Machine-learning estimates, not calculations

ML-estimated r²SCAN+rVV10 predicts that rhombohedral HgIn(011̄2) on a rhombohedral BaSnF₆(011̄2) substrate (remark: this method failed a lab check: work of separation) has a work of interfacial separation of 0.45 J/m^2.
ML-estimated r²SCAN+rVV10 gives orthorhombic Ni₂Ge(001) on a kesterite Cu₂ZnSnS₄(001) substrate (remark: this method failed a lab check: work of separation) a work of interfacial separation of 2.09 J/m^2.
ML-estimated r²SCAN+rVV10 predicts that monoclinic Pt₃Si(110) on a perovskite LaRhO₃(110) substrate (remark: this method failed a lab check: work of separation) has a work of interfacial separation of 2.65 J/m^2.
ML-estimated r²SCAN+rVV10 gives cubic LuMg(100) on a cubic ErAuSn(110) substrate (remark: this method failed a lab check: work of separation) a work of interfacial separation of 2.49 J/m^2.
ML-estimated r²SCAN+rVV10 predicts that R3m MoS2(0001) on P-3m1 La2O2S(0001) has a work of interfacial separation of 0.39 J/m^2.
ML-estimated r²SCAN+rVV10 gives cubic MgAu(111) on a tetragonal Ta₂B(101) substrate a work of interfacial separation of 2.91 J/m^2.
ML-estimated r²SCAN+rVV10 predicts that Cu(111) on NiSi(210) (MnP structure) (remark: this method has passed no lab check, and failed one on pairs that react) has a work of separation (WoS) of 3.12 J/m^2.
ML-estimated r²SCAN+rVV10 gives tetragonal WB(112) on a hexagonal Pt₂Ge(101̄0) substrate a work of interfacial separation of 3.61 J/m^2.
ML-estimated r²SCAN+rVV10 predicts that CsCl-type YbPd(110) on a rhombohedral CuAlO₂(011̄2) substrate (remark: this method failed a lab check: work of separation) has a work of interfacial separation of 1.36 J/m^2.
ML-estimated r²SCAN+rVV10 predicts that cubic Ir(111) on a β-YSF(101̄0) substrate (remark: this method failed a lab check: work of separation) has a work of interfacial separation of 1.39 J/m^2.
ML-estimated r²SCAN+rVV10 predicts that orthorhombic CuTe(001) on an antiperovskite Na₃OCl(100) substrate (remark: this method failed a lab check: work of separation) has a work of interfacial separation of 0.35 J/m^2.
ML-estimated r²SCAN+rVV10 predicts that P-6m2 TaN(10-10) on R-3m PdCoO2(01-15) has a work of interfacial separation of 1.88 J/m^2.
ML-estimated r²SCAN+rVV10 gives tetragonal Hf₃Te₂(001) on a hexagonal MoC(101̄0) substrate a work of interfacial separation of 0.55 J/m^2.
ML-estimated r²SCAN+rVV10 gives I4/m Ti5Se4(110) on P4/mbm Mo3B2(100) a work of interfacial separation of 2.25 J/m^2.
ML-estimated r²SCAN+rVV10 predicts that trigonal Ti₂O(0001) on a hexagonal Ru(101̄1) substrate has a work of interfacial separation of 6.47 J/m^2.
ML-estimated r²SCAN+rVV10 predicts that Cmce CoGe2(111) on Fm-3m TiN(100) has a work of interfacial separation of 1.23 J/m^2.
ML-estimated r²SCAN+rVV10 gives Fd-3m LaRu2(110) on Fm-3m TiN(100) a work of interfacial separation of 2.75 J/m^2.
ML-estimated r²SCAN+rVV10 predicts that fluorite-type NiSi₂(110) on an α-Ga(111) substrate has a work of interfacial separation of 1.55 J/m^2.
ML-estimated r²SCAN+rVV10 gives tetragonal SnO₂(100) on a cubic Tl₂PtCl₆(100) substrate a work of interfacial separation of 0.28 J/m^2.
ML-estimated r²SCAN+rVV10 predicts that cubic ZrRu(100) on a tetragonal NbPd₃(001) substrate has a work of interfacial separation of 4.87 J/m^2.
ML-estimated r²SCAN+rVV10 gives cubic TbHg(100) on an orthorhombic TiSi(110) substrate a work of interfacial separation of 2.75 J/m^2.
ML-estimated r²SCAN+rVV10 predicts that cubic RuAl(111) on a MAX-phase Ti₂AlN(0001) substrate has a work of interfacial separation of 5.27 J/m^2.
ML-estimated r²SCAN+rVV10 predicts that hexagonal MgB₂(101̄1) on a δ-Ni₂Si(001) substrate has a work of interfacial separation of 3.05 J/m^2.
ML-estimated r²SCAN+rVV10 predicts that fcc Cu(110) on a C15 LuIr₂(110) substrate has a work of interfacial separation of 3.9 J/m^2.